# ML estimates for possibly hypothetical materials (not first-principles results)

compound	space group	functional	direction-averaged hole mass [mₑ]
monoclinic GaInAg$_{2}$Te$_{2}$S$_{2}$	C2	ML-r2SCAN+rVV10, without spin-orbit coupling, averaged at 300 K, over all directions	0.67